Properties predicted by machine learning for materials that may not exist.

Tl(0001)–1L MoSSe (Se side down) interface | ML-r2SCAN+rVV10 with HSE06 band edges (remark: this method failed a lab check) | Φ_Bn: 0.5 eV
Cmc2_1 Ca3Ti2O7(100)/P6_3/mmc InSe(0001) heterointerface | ML-r2SCAN+rVV10 with HSE06 band edges | valence band offset E_v(film) − E_v(substrate): 0.1 eV
cubic NaCaCdSn [#216] | ML-r2SCAN+rVV10 | modulus of elasticity in shear: 18 GPa
Sr2Mo3O8 [R-3m] | ML-HSE06 hybrid DFT | estimated energy band gap: 1.9 eV
triclinic Sc12Ga20O47S (001) surface [#1] | ML-r2SCAN meta-GGA | γ_surf: 1.2 J m⁻²
orthorhombic TeS(SiS4) [#29] | ML-r2SCAN meta-GGA | bulk modulus B_0: 10 GPa
trigonal BaMg2Sb2 [#164] | ML-r2SCAN+rVV10 | bulk modulus B_0: 41 GPa
orthorhombic CaOs2O5 [#55], calcium-on-osmium antisite defect (Ca_{Os}) | ML-DD-RSH-CAM (remark: further charges may be stable) | (0/1-) level relative to the valence band maximum: 0.9 eV
amorphous B58Si20Hf16La6 oxide | ML-r2SCAN+rVV10 (remark: a learned potential made the glass) | Young modulus: 54 GPa
Pnnm RuP2(010)/I4mm BaSrTi2O6(100) [perovskite (110)] interface | ML-r2SCAN+rVV10 (remark: this method failed a lab check) | separation work: 1.2 J m⁻²
monoclinic Ag2ZnZrSe3S (110) surface [#8] | ML-r2SCAN meta-GGA | γ_surf: 0.3 J m⁻²
ZnO(0001) covered by Ca2N | ML-r2SCAN with HSE06 band edges (remark: this method failed a lab check) | Φ_Bn: -0.4 eV